Calculated results with some random noise added

monoclinic HfO2 [P21/c], Al on Hf's site next to Sn on Hf's site / approximate hybrid DFT (HSE06) / Eb for Al_Hf[0] + Sn_Hf[0] → (Al_Hf-Sn_Hf)[0] (positive = bound): -0.58 eV
c-Si, platinum–tellurium complex (Pt_Si–Te_Si) / approximate hybrid DFT (HSE06) / Eb for neutral pair from neutral constituents (positive = bound): 2.24 eV
4H-SiC [P63mc], P on C's site next to interstitial N / approximate hybrid DFT (HSE06) (remark: N_i can rearrange into a lower defect) / Eb for EF at the CBM (positive = bound): 0.38 eV
alpha-Al2O3, calcium–magnesium complex (Ca_Al–Mg_Al) / approximate hybrid DFT (HSE06) (remark: the host may rearrange around Ca_Al–Mg_Al(+2)) / Eb for Ca_Al[+] + Mg_Al[+] → (Ca_Al-Mg_Al)[2+] (positive = bound): 0.23 eV